ML estimates for known or invented materials (not first-principles results).

When the K_{Ba} defect in BaAl4O7 [Pmn21, orthorhombic] is calculated with ML-HSE (remark: further charges may be stable), the (0/−) defect level above the top of the valence band is 0.8 eV.

When cubic Ni3Ge(100) covered by tetragonal lanthanum oxytelluride (101) is calculated with ML-r2SCAN+rVV10 (remark: this method failed a lab check), the interfacial work of separation is 1.7 J m-2.

We ran ML-r2SCAN+rVV10 with HSE06 band edges on a film of AgMg(110) on zirconium silicate (100) and found that its Schottky barrier height for electrons is 1.4 eV.

When Te on Zn's site in CdZnTe2 [R3m] is calculated with ML-r2SCAN+rVV10 with HSE06 band edges (remark: further charges may be stable), the (+/0) defect level above the top of the valence band is 0.3 eV.